A machine-learned model estimated all of the following values to approximate the stated functional; they are not calculations or measurements. Some random noise has been added.

Method: ML-HSE06; property: pair binding energy for neutral pair from neutral constituents (energy released on pairing); structure: the complex formed by Pd on the La site and Se on the O site in rhombohedral lanthanum aluminium oxide; value: 2.6 eV.
The sequential binding energy (energy with which the preformed neutral cluster holds one further neutral interstitial) that ML-HSE06 assigns to the vacancy-centred Te4V cluster in Ge after capturing the Ta_i defect is 1.3 eV.
Within ML-r2SCAN, the interfacial work of separation for a film of Mo(110) on YF₃(010) (β-YF3 type) with C at 4.8 atoms per nm² at the interface (remark: not checked against measurements) comes to 0.23 J/m².
Estimated relaxed work of separation for TiN(001) on Ta₃N₅(110) (pseudobrookite type) with 8.9 atoms of S per square nanometre between them (remark: this method failed its lab check) (ML-r²SCAN+rVV10): 0.8 J/m².
For reference, the ML-r2SCAN segregation energy for one Mn atom in an interstitial position at the buried interface of IrSi-covered SiGe(110) (remark: an idealized interface) is -1.9 eV.
Q: What is the ML-HSE06 binding energy (positive if they attract) (between neutral defects) for the Ni-W pair (Niᵢ–Wᵢ) in HfSiO₄ (I4₁/amd, no. 141)? A: 1.5 eV.
For the Mg(0001)/B-terminated MgB₂(0001) (aluminium diboride type) junction incorporating Ti at a dose of 1.1e15 cm^-2 (remark: not checked against measurements), the ML-r2SCAN separation energy per unit area (after relaxation, impurity kept on the side that minimizes the energy) is about 2.6 J/m².
Evaluating the segregation energy (final minus initial energy as the dopant leaves the semiconductor interior for the best interface site) for Mg on a host lattice site at the interface of SiGe(110) with an overlayer of La (remark: an idealized interface) with ML-r2SCAN gives about -1.4 eV.
For the Sn4V cluster in α-germanium with the O interstitial attached (remark: all defects neutral), the binding energy of the added interstitial at the ML-HSE06 level of theory is 1.69 eV.
The short answer is that the ML-HSE06 binding energy E_b for neutral pair from neutral constituents (> 0 is attractive) for a Bi-for-Y substitution neighboring a Be-for-Y substitution in cubic yttrium(III) oxide is 4.1 eV.
